Compound & Symmetry & Case & Method & Remark & Result \\
\hline
Zn5Ga7 & P-3m1 & (01-12) surface & ML-DFT (r2SCAN) & - & surface energy 0.5 J/m² \\
La3Ni6In2 & Im-3m & - & ML-DFT (r2SCAN) & - & resistivity at 300 K 153 μΩ cm \\
amorphous Ge0.7Si0.3O1.3 on 4H-SiC & - & - & ML-r2SCAN with hybrid band edges & a learned potential made the glass; this method failed a lab check & electron barrier 1.0 eV \\
AlP(001) contacted by Au3In & - & - & ML-DFT (r2SCAN) & - & interface energy 0.5 J/m² \\
melt-quenched amorphous Zr0.57Si0.43 (mass density 2.441 g cm⁻³) & - & - & ML-r2SCAN+rVV10 & a learned potential made the glass & formation energy -0.5 eV/atom \\
Ag3Au & Pm-3m & (111) surface & ML-RPBE & - & adsorption energy of H by RPBE 0.3 eV \\
amorphous S45Ta34B21 oxynitride with 47% N & - & - & ML-r2SCAN+rVV10 & a learned potential made the glass & Young's modulus 86 GPa \\
melt-quenched amorphous In0.55Sn0.25Si0.2O1.72 & - & - & ML-DFT (r2SCAN) & a learned potential made the glass & static dielectric constant 13 \\
film of zinc-blende BeTe(110) on rhombohedral GeTe(11-20) & - & - & ML-r2SCAN+rVV10 & this method failed a lab check & work of separation 0.5 J/m² \\
Ca3HfTh2N6 & C2/m & (101) surface, from the bulk band edges & ML-DFT (r2SCAN) & - & ionization potential 3.1 eV \\
Cu3Au(111) contact to 1L-SnSe2 & - & - & ML-r2SCAN+rVV10 with HSE06 band edges & this method failed a lab check & electron barrier 0.0 eV \\
tetragonal KMn2Ge2H & P4/mmm & - & ML-DFT (r2SCAN) & - & predicted band gap 0.0 eV \\
orthorhombic Zr3Mn4Si4 & Immm & - & ML-DFT (r2SCAN) & - & formation energy -0.6 eV per atom \\
tetragonal ZrSb4O12(114) surface & I4/mmm & - & ML-DFT (r2SCAN) & - & surface energy 1.3 J/m² \\
a-Ti0.9P0.1O2.05/3C-SiC heterojunction & - & - & ML-r2SCAN with hybrid band edges & a learned potential made the glass; this method failed a lab check & electron barrier 0.9 eV \\
Cu2MgSiTe4 & I-42m & neutral Te vacancy, Te-rich & ML-DFT (r2SCAN) & - & formation energy 2.6 eV \\